Values estimated by a neural network for materials that may not exist (not first-principles results):

amorphous 47.1HfO₂·37.9SiO₂·14.9Al₂O₃ | ML-r²SCAN (remark: a learned potential made the glass) | static dielectric constant: 10.1